Estimates, from a fitted model

# ML-estimated high-frequency dielectric constant; ML-estimated formation enthalpy [eV/atom]; ML-estimated bulk modulus [GPa]; ML-estimated atomic volume Ω [Å³ per atom]; ML-estimated melting point [kelvin]
Cu₂Si₀.₃Ru₀.₇O₄: 7.8 -1.2 158 10.6 1300
In₀.₈Ga₀.₂N: 6.5 -0.20 139 14.5 1700
EuGeO3 (space group Pnma): 4.4 -2.6 148 12.6 1700
FeAs₃: 25 -0.21 116 16.8 1200
Hg₀.₆Cd₀.₄I: 5.8 -0.49 18.5 34 600
KGeIrS₄: 5.8 -0.74 30.3 23 1100
CdIn2PtO5: 5.1 -1.5 177 12.6 1700
BaP₁₂Os₄ (space group Im-3, #204): 16 -0.63 179 15.9 1900
Mn₄CeP₁₂: 21 -0.59 130 14.5 1500
BaF₃: 2.9 -3.2 55 15.5 990
Li₄Br₂O: 3.0 -1.9 37.4 15.4 960
Be₂EuSb₂: 12 -0.50 51 23 1500
FeI: 5.8 -0.27 22.4 26 920
Co2Cs4S5: 3.9 -1.1 19.7 32 1000
Co₃InF₉: 2.2 -2.4 88 12.4 1200
K3PrB2O6: 2.7 -2.7 57 15.1 1500
CdBr: 4.7 -0.80 21.2 29 700
W₃Zn₃Ti₈Ba₂O₃₀: 4.8 -2.9 130 12.0 1500
Pm₂S₃: 7.3 -2.4 84 23 2000
PtTl₂F₆: 3.1 -1.8 26.7 16.4 740
HgPTeSe₂: 10 -0.16 25.5 28 710
Hf₀.₇Y₀.₃O₁.₉: 4.2 -3.9 174 12.2 2700
Y₂Se₃: 6.4 -2.1 55 28 1900
W₂Rb₃KO₈: 2.7 -2.3 27.4 19.7 1200
In2Pb2O7: 5.5 -1.4 171 12.9 1500
NCl3: 3.4 0.09 6.8 25 190
Tl₂BaS₂: 6.8 -1.2 27.1 30 1200
Cd2Si: 17 0.02 63 22 850
K3Ni2SbO6: 3.2 -1.7 82 14.2 1600
Fe₂Ga₂SrO₇: 3.7 -2.2 107 13.5 1700
InCs₇Si₃S₁₁: 3.6 -1.4 17.9 33 1100
Bi₂Ba₅F₁₆: 2.7 -3.5 55 16.9 1300